Estimates, from a fitted model

# ML-estimated Debye temperature [kelvin]; ML-estimated volume per atom [Å³/atom]; ML-estimated melting point [K]; ML-estimated formation energy [eV/at.]
EuPdCu4, 270, 15.5, 1300, -0.27
ErBAg2, 250, 16.7, 1500, -0.31
Fe0.2Sn0.8Te0.9Se0.1 [Fm-3m], 190, 29, 900, -0.27
Eu0.75Sm0.25, 120, 45, 1100, -0.09
CrS6Ti3, 430, 17.2, 1600, -1.5
Au2LaTi2, 200, 21, 1600, -0.51
HfCrGe3, 340, 16.0, 1500, -0.37
BaCu3S4, 270, 19.8, 1100, -0.79
V2Pt0.66Au0.34, 360, 14.4, 1800, -0.28
Ba0.88K0.12Fe2As2, 290, 21, 1500, -0.60
Cu2.9Ag0.1SbSe4, 230, 23, 870, -0.22
SrSn3, 200, 28, 940, -0.49
ScInGe, 300, 20, 1300, -0.57
WSn2, 300, 20, 1500, 0.10
Sr2MnAlO5, 470, 13.1, 2100, -3.0
CsZr2KS5, 230, 28, 1400, -1.8
Ti2OSe, 400, 13.8, 2000, -1.9
CeCu2Ga2, 280, 17.9, 1300, -0.44
MnI2Cl4, 130, 33, 430, -0.74
Sr2V2P2OF2, 340, 16.2, 1700, -2.4
Rh0.86Pd0.14, 450, 13.9, 2000, 0.00
Re3Ge6.81Ga0.19, 430, 15.5, 1600, -0.04
Ba3P4Si2 [P2_1], 280, 28, 1600, -1.0
Bi0.27Sb1.73Te3, 170, 32, 850, -0.13
Sr2CuTe0.63W0.37O6, 400, 12.5, 1800, -2.3
Zn2Ir2C, 290, 12.9, 1500, -0.13
KCeSeS, 230, 30, 1700, -2.1
LaRu2InP, 270, 19.2, 1700, -0.75
YInBi2, 150, 29, 960, -0.57
V3Co0.8Ag0.2, 460, 13.4, 1600, -0.10
SrP3Ni, 390, 18.4, 1300, -0.75
Fe0.98Co0.02, 460, 11.8, 1700, 0.01